Within ML-HSE06 + spin-orbit coupling, the interface of Si with Si1−xGex (x = 0.25), coherently strained to (110)-oriented Ge is found to have a predicted band gap E_g of the second layer of 0.85 eV.
Within ML-HSE06 + spin-orbit coupling, the interface of GaAs1−xSbx (x = 0.5) with In0.25Al0.75As0.375Sb0.625, coherently strained to (001)-oriented InP is found to have a predicted band gap E_g of the second layer of 1.27 eV.
Within ML-HSE06 + spin-orbit coupling, the interface of GaAs1−xSbx (x = 0.5) with AlxGa1−xAs (x = 0.375), coherently strained to (001)-oriented In0.375Al0.625As is found to have a predicted band gap E_g of the second layer of 1.37 eV.
Zn0.0625Mg0.9375S/In0.1875Al0.8125P on Ge(110) was studied in ML-HSE06 + spin-orbit coupling, where its predicted band gap E_g of the second layer equals 2.19 eV.
Within ML-HSE06 + spin-orbit coupling, the interface of AlN with InxGa1−xN (x = 0.125), coherently strained to (0001)-oriented Cd0.0625Zn0.9375O is found to have a predicted band gap E_g of the second layer of 2.63 eV.
Within ML-HSE06 + spin-orbit coupling, the interface of Si1−xGex (x = 0.71875) with Si1−xGex (x = 0.96875), coherently strained to (001)-oriented GaAs is found to have a predicted band gap E_g of the second layer of 0.72 eV.
Within ML-HSE06 + spin-orbit coupling, In0.5Ga0.5Sb/Al0.5625Ga0.4375Sb on In0.125Al0.875Sb(001) is found to have a predicted band gap E_g of the second layer of 1.13 eV.
Within ML-HSE06 + spin-orbit coupling, Al0.5625Ga0.4375As0.9375Sb0.0625/InAs0.1875P0.8125 on InP(001) is found to have a predicted band gap E_g of the second layer of 1.16 eV.
Within ML-HSE06 + spin-orbit coupling, the interface of Al0.4375Ga0.5625As0.5Sb0.5 with Al0.625Ga0.375As0.375Sb0.625, coherently strained to (110)-oriented GaAs0.125Sb0.875 is found to have a predicted band gap E_g of the second layer of 1.26 eV.
Within ML-HSE06 + spin-orbit coupling, the interface of Al0.5625Ga0.4375As0.8125Sb0.1875 with AlxGa1−xAs (x = 0.1875), coherently strained to (110)-oriented GaAs0.25P0.75 is found to have a predicted band gap E_g of the second layer of 1.44 eV.
Within ML-HSE06 + spin-orbit coupling, the interface of InxGa1−xAs (x = 0.3125) with GaP, coherently strained to (001)-oriented AlAs0.3125P0.6875 is found to have a predicted band gap E_g of the second layer of 1.92 eV.
the interface of Si1−xGex (x = 0.4375) with AlAs1−xPx (x = 0.8125), coherently strained to (110)-oriented GaAs was studied in ML-HSE06 + spin-orbit coupling, where its predicted band gap E_g of the second layer equals 1.93 eV.